* largely disordered Sr3Al on an amorphous Al2O3 substrate, interfacial oxygen 7 nm⁻²: ML-r2SCAN (remark: a learned potential made the glass; this method failed a lab check) eWF 3.12 eV
* TcRe on amorphous HfSiO4: ML-r2SCAN (remark: a learned potential made the glass; this method failed a lab check) eWF 4.33 eV
* Mo3Be on an amorphous Al2O3 substrate: ML-r2SCAN (remark: a learned potential made the glass; this method failed a lab check) eWF 3.99 eV
* crystalline Mo3Tl on amorphous HfSiO4 with 2 O/nm² between them: ML-r2SCAN (remark: a learned potential made the glass; this method failed a lab check) eWF 4.47 eV
* YV on an amorphous ZrO2 substrate: ML-r2SCAN (remark: a learned potential made the glass; this method failed a lab check) eWF 3.57 eV
* Pb3Y on an amorphous HfO2 substrate, interfacial oxygen 4.5 nm⁻²: ML-r2SCAN (remark: a learned potential made the glass; this method failed a lab check) eWF 4.12 eV
* Cr3Ir on an amorphous ZrO2 substrate: ML-r2SCAN (remark: a learned potential made the glass; this method failed a lab check) eWF 4.25 eV
* largely disordered CuNb on amorphous Al2O3: ML-r2SCAN (remark: a learned potential made the glass; this method failed a lab check) eWF 3.96 eV
* Y3Ca on amorphous ZrO2 with 4.5 O/nm² between them: ML-r2SCAN (remark: a learned potential made the glass; this method failed a lab check) eWF 3.49 eV
* crystalline HfLu on an amorphous HfO2 substrate: ML-r2SCAN (remark: a learned potential made the glass; this method failed a lab check) eWF 3.41 eV
* RePd on an amorphous HfO2 substrate: ML-r2SCAN (remark: a learned potential made the glass; this method failed a lab check) eWF 4.44 eV
* crystalline MoTa on amorphous HfO2: ML-r2SCAN (remark: a learned potential made the glass; this method failed a lab check) eWF 3.89 eV
* SrW on an amorphous SiO2 substrate: ML-r2SCAN (remark: a learned potential made the glass; this method failed a lab check) eWF 2.90 eV
* Ta3Ag on an amorphous ZrO2 substrate, interfacial oxygen 2 nm⁻²: ML-r2SCAN (remark: a learned potential made the glass; this method failed a lab check) eWF 3.88 eV
* Mo3Si on amorphous ZrO2: ML-r2SCAN (remark: a learned potential made the glass; this method failed a lab check) eWF 4.07 eV
* CuMn on an amorphous ZrO2 substrate: ML-r2SCAN (remark: a learned potential made the glass; this method failed a lab check) eWF 4.08 eV